Machine-learning estimates, not calculations

Formula	Theory	Remark	Work of separation W_sep [J m-2]
NbO(100) (Pm3̄m)/NdOBr(001) (P4/nmm) interface	estimated r²SCAN+rVV10	this method failed a lab check: work of separation	0.74
Ti₂Se(010) (Pnnm)/Co₂MnSi(111) (Fm3̄m) interface	estimated r²SCAN+rVV10	-	4.12